Machine-learning estimates, not calculations

| compound | case | functional | remark | result |
|---|---|---|---|---|
| baddeleyite-type HfO2 | complex of a single Fe interstitial and a single N atom replacing O at nearest-neighbour separation | ML-estimated HSE06 | shallow levels aren't counted | thermodynamic charge transition level (+7/+6) from the valence band 0.61 eV |
| 3C-SiC | nearest-neighbor pair of interstitial chromium and substitutional silver on the carbon sublattice | ML-predicted HSE06 | - | stabilization energy of the pair in Ag_C(0) + Cr_i(+1) → Ag_C–Cr_i(+1) 2.7 eV |